Estimated by a model fitted to DFT

Within ML-predicted HSE06, the 1NN complex of the N_i defect with a single As atom replacing In in In0.5Ga0.5As, with In and Ga in alternate (001) planes (the real alloy is mostly random) is found to have a binding energy (positive if they attract) (Fermi level at the conduction band's bottom) of 1.25 eV.

Within surrogate HSE06, Lu on the Hf sublattice directly beside one As atom in place of a host O atom in monoclinic HfO2 is found to have a binding energy evaluated at the conduction band's bottom of -0.22 eV.

Within surrogate HSE06, interstitial Pd with charge +3 in La2O3 (hexagonal) is found to have a hopping barrier for long-range diffusion of 1.61 eV.

Within estimated HSE, Cr at an interstitial site neighboring vanadium at an interstitial site in Ge is found to have an E_bind (positive means attraction) for (Cr_i–vanadium_i)⁰ formed from Cr_i⁰ + vanadium_i⁰ of 1.07 eV.

Within ML-estimated HSE06, fluorine on the arsenic site next to hafnium on the gallium site in zinc-blende GaAs (remark: shallow levels aren't counted) is found to have a transition level above valence band (+1/-1) of 0.91 eV.

Within ML-predicted HSE06, a nearest-neighbor pair of hafnium at a gallium site and substitutional iron on the gallium sublattice in wurtzite GaN (remark: shallow levels aren't counted) is found to have a ε(+1/0) above the valence band maximum of 2.14 eV.

Within ML-estimated HSE06, Ga on Si's site next to Hf on Si's site in diamond cubic Si [Fd-3m] is found to have a binding energy of the 0 complex of 0.45 eV.

Within ML-estimated HSE06, Ga replacing a Si atom paired with Si substituting for N in β-Si3N4 is found to have an energy lowering upon pairing, Ga_Si(-1) + Si_N(+1) → Ga_Si–Si_N(0) of 0.82 eV.

Within surrogate HSE06, Ga on In's site next to a vacancy of In in bixbyite In2O3 is found to have a complex binding energy with E_F at the conduction band's bottom of 0.13 eV.

Within ML-predicted r2SCAN, substitutional Ta on the Si sublattice diffusing with a Si vacancy in fluorite-type CoSi2 is found to have an activation energy for migration of 2.09 eV.

Within surrogate r2SCAN, Bi(Ni) diffusing via V(Ni) in orthorhombic NiSi is found to have a migration energy of 2.54 eV.

The B interstitial in charge state +1 in rock-salt MgO was studied in ML-r2SCAN, where its diffusion barrier equals 2.01 eV.

B migration by the interstitial mechanism in YF3 [Pnma] (orthorhombic, charge +3) was studied in surrogate HSE06, where its energy barrier for diffusion (excluding formation) equals 1.09 eV.

Within surrogate HSE06, the Al_Y-P_Y pair in bixbyite Y2O3 is found to have a neutral complex dissociation energy of 0.69 eV.

The interstitial Pd atom [+1] in ZrO2 (monoclinic) was studied in surrogate r2SCAN, where its long-range migration barrier equals 2.75 eV.

A Ge_Sr substitution next to Sc on the Ti site in tetragonal SrTiO3 was studied in surrogate HSE06 (remark: shallow levels aren't counted), where its energy of the +1/-1 transition above the valence band top equals 2.35 eV.

Within surrogate HSE06, the 1NN complex of the Be-on-Sn substitution with the H interstitial in rutile SnO2 is found to have a binding energy of the neutral pair of 3.08 eV.

Si on O's site next to Zr on Ti's site in anatase TiO2 was studied in ML-predicted HSE06, where its binding energy (attraction positive) for Si_O(-1) + Zr_Ti(0) → Si_O–Zr_Ti(-1) equals -0.13 eV.

Ti substituting for Cu adjacent to Ti at a site normally held by Cu in cuprite Cu2O was studied in ML-estimated HSE06 (remark: shallow levels aren't counted), where its transition level above valence band (+2/+1) equals 1.16 eV.

Ca migration by the vacancy mechanism in BAs [F-43m] (zinc-blende, on B's site, paired with a vacancy of B, charge +2) was studied in ML-estimated r2SCAN, where its migration enthalpy equals 3.55 eV.

Within ML-HSE06, a single Be vacancy directly beside one Na atom in place of a host Be atom in wurtzite BeO (remark: shallow levels aren't counted) is found to have a transition level above valence band (0/-1) of 1.81 eV.

Within ML-estimated HSE06, Sn substituting for Al with an empty Al lattice site as its nearest neighbour in wurtzite AlN (remark: shallow levels aren't counted) is found to have a +1/0 level relative to the VBM of 1.35 eV.

Cl_O with a neighbouring V_O in charge state +3 in Sc2O3 [Ia-3] (bixbyite) was studied in ML-predicted r2SCAN, where its long-range migration barrier equals 1.91 eV.

Ag_int with charge +2 in GeO2 [P3121] (α-quartz) was studied in surrogate HSE06, where its long-range migration barrier equals 0.27 eV.